* Zr4Ge3N (space group Pm-3m, no. 221): ML-r2SCAN upper limit of the phonon spectrum 480 1/cm
* Pr2Hg2O5 (space group Pbam, no. 55): ML-r2SCAN upper limit of the phonon spectrum 640 1/cm